Estimates from a network trained on simulations for materials that may not exist.

crystal & theory & remark & n-SBH [eV] \\
\hline
P6/mmm ScB2(0001) on Fm-3m Mg2Ge(111) & ML-r2SCAN+rVV10 with HSE06 band edges & this method failed a lab check & 0.1 \\
orthorhombic ZrTe$_{5}$(021)/hexagonal InGaO$_{3}$(10$\bar{1}$0) interface & ML-r2SCAN+rVV10 with HSE06 band edges & this method failed a lab check & 0.4 \\
Fd-3m ZrMo2(110) on R-3c LaAlO3(11-20) & ML-r2SCAN+rVV10 with HSE06 band edges & this method failed a lab check & 1.2 \\
C2/m Nb2Se(001) on P4/nmm BiOCl(001) & ML-r2SCAN+rVV10 with HSE06 band edges & this method failed a lab check & -0.5 \\
Pm-3m SrTl(110) on R3m InSe(0001) & ML-r2SCAN+rVV10 with HSE06 band edges & this method failed a lab check & 0.0 \\
tetragonal NbAs(001)/tetragonal BaSe$_{3}$(100) interface & ML-r2SCAN+rVV10 with HSE06 band edges & this method failed a lab check & 1.1 \\
cubic Mo$_{3}$Ge(111)/rhombohedral Al$_{4}$C$_{3}$(0001) interface & ML-r2SCAN+rVV10 with HSE06 band edges & this method failed a lab check & 0.7 \\
orthorhombic Mo$_{2}$C(010)/cubic KBr(100) interface, coincidence cell 2 & ML-r2SCAN+rVV10 with HSE06 band edges & this method failed a lab check & 1.2 \\
P-6m2 MoC(11-20) on Fm-3m NaI(110) & ML-r2SCAN+rVV10 with HSE06 band edges & this method failed a lab check & 1.6 \\
tetragonal Ta$_{2}$Se(001)/rhombohedral B$_{6}$O(01$\bar{1}$2) interface, coincidence cell 2 & ML-r2SCAN+rVV10 with HSE06 band edges & this method failed a lab check & 1.0 \\
hexagonal Hf$_{5}$Ge$_{3}$(10$\bar{1}$0)/tetragonal PtS(101) interface & ML-r2SCAN+rVV10 with HSE06 band edges & this method failed a lab check & 0.7 \\
P63/mcm Ti5Si3(10-11) on Cm B4C(010) & ML-r2SCAN+rVV10 with HSE06 band edges & this method failed a lab check & 2.1 \\